Rough figures, taken from calculations and perturbed at random

| Crystal | Symmetry | Case | Functional | Remark | Result |
|---|---|---|---|---|---|
| wurtzite GaN | P6$_3$mc | Be-on-Ga substitution next to a Be-on-Ga substitution (BeGa–BeGa) | approximate HSE06 | - | E$_{bind}$ (neutral defects, energy released on pairing) 0.67 eV |
| c-In$_2$O$_3$ | - | Hf-on-In substitution next to H at an interstitial site (Hf$_{\mathrm{In}}$–H$_{\mathrm{i}}$) | approximate HSE06 | - | E$_{bind}$ (neutral defects, energy released on pairing) -0.41 eV |
| wurtzite AlN | P6$_3$mc | Ge-on-Al substitution next to a Sc-on-Al substitution (GeAl–ScAl) | approximate HSE06 | - | E$_{bind}$ (Ge$_{\mathrm{Al}}^{+}$ + Sc$_{\mathrm{Al}}^{0}$ ⇌ (Ge$_{\mathrm{Al}}$–Sc$_{\mathrm{Al}}$)$^{+}$, energy released on pairing) 0.11 eV |
| diamond cubic Si | - | substitutional Au next to substitutional Bi (AuSi–BiSi) | approximate HSE06 | - | E$_{bind}$ (Au$_{\mathrm{Si}}^{-}$ + Bi$_{\mathrm{Si}}^{+}$ ⇌ (Au$_{\mathrm{Si}}$–Bi$_{\mathrm{Si}}$)$^{0}$, energy released on pairing) 0.72 eV |
| monoclinic HfO2 | P21/c | F on O's site next to Y on Hf's site | approximate HSE06 | - | E$_{bind}$ (F$_{\mathrm{O}}^{+}$ + Y$_{\mathrm{Hf}}^{-}$ ⇌ (F$_{\mathrm{O}}$–Y$_{\mathrm{Hf}}$)$^{0}$, energy released on pairing) 0.46 eV |
| corundum (Al$_2$O$_3$) | - | Ge-on-Al substitution next to a Si-on-Al substitution (GeAl–SiAl) | approximate HSE06 | - | E$_{bind}$ (neutral defects, energy released on pairing) 3.34 eV |
| beta-Ga2O3 | C2/m | Ge on Ga's site next to a vacancy of O | approximate HSE06 | Ge_Ga–v_O(+3) has rearranged away from the named sites | E$_{bind}$ (Ge$_{\mathrm{Ga}}^{+}$ + V$_{\mathrm{O}}^{2+}$ ⇌ (Ge$_{\mathrm{Ga}}$–V$_{\mathrm{O}}$)$^{3+}$, energy released on pairing) -0.55 eV |
| m-ZrO$_2$ | - | Cl-on-O substitution next to a F-on-O substitution (ClO–FO) | approximate HSE06 | the host may rearrange around Cl_O(+3) | E$_{bind}$ (Cl$_{\mathrm{O}}^{3+}$ + F$_{\mathrm{O}}^{+}$ ⇌ (Cl$_{\mathrm{O}}$–F$_{\mathrm{O}}$)$^{4+}$, energy released on pairing) -0.84 eV |
| magnesium oxide (MgO) | Fm-3m | Mg vacancy next to a Mg vacancy (VMg–VMg) | approximate HSE06 | v_Mg–v_Mg(-4) may not be converged | E$_{bind}$ (E$_F$ = E$_v$ + E$_g$/2, energy released on pairing) -1.91 eV |
| α-quartz SiO$_2$ | - | N-on-O substitution next to a N-on-O substitution (NO–NO) | approximate HSE06 | - | E$_{bind}$ (N$_{\mathrm{O}}^{-}$ + N$_{\mathrm{O}}^{-}$ ⇌ (N$_{\mathrm{O}}$–N$_{\mathrm{O}}$)$^{2-}$, energy released on pairing) -0.95 eV |
| diamond-cubic Ge | Fd-3m | substitutional As next to substitutional As (AsGe–AsGe) | approximate HSE06 | - | E$_{bind}$ (E$_F$ = E$_v$ + E$_g$/2, energy released on pairing) -0.39 eV |